# Output of a DFT surrogate

Pm-3m NbIr3(111) on P-6m2 WC(11-20), fit 3; ML-r2SCAN+rVV10 (remark: this method failed a lab check); W_sep 5.49 J m⁻²
Fm-3m NiSi2(110) on Pmmn Ag3Sn(001); ML-r2SCAN+rVV10 (remark: this method failed a lab check); W_sep 1.56 J m⁻²
GaSe (0001) [P6₃/mmc]/hexagonal Hf (101̄0) stack; ML-r2SCAN+rVV10 (remark: this method failed a lab check); W_sep 2.13 J m⁻²
cubic Li₂Se (111)/monoclinic PbTi₃O₇ (001) stack; ML-r2SCAN+rVV10 (remark: this method failed a lab check); W_sep 0.85 J m⁻²
cubic Ni₃Ge (111)/monoclinic TiS₃ (001) stack; ML-r2SCAN+rVV10 (remark: this method failed a lab check); W_sep 1.41 J m⁻²
I4/mcm W5Si3(110) on Pnnm PtGe2(110); ML-r2SCAN+rVV10 (remark: this method failed a lab check); W_sep 2.89 J m⁻²
Fm-3m HoTe(100) on P63/mmc CrSb(10-10); ML-r2SCAN+rVV10 (remark: this method failed a lab check); W_sep 1.28 J m⁻²
Fm-3m NaBr(100) on I-42m Cu2ZnGeSe4(001); ML-r2SCAN+rVV10 (remark: this method failed a lab check); W_sep 0.38 J m⁻²